Formula & Space group & Functional & low-frequency dielectric constant \\
\hline
SrMgSi4O10 & P4/ncc & ML-r²SCAN & 6.07 \\
CsAs3Se5 & P21/c & ML-r2SCAN+rVV10 & 13.0 \\
K3VO(CO3)(O2)2 & Cm & ML-r²SCAN & 6.39 \\
Sr3MgIrO6 & R-3c & ML-PBEsol+U & 14.8 \\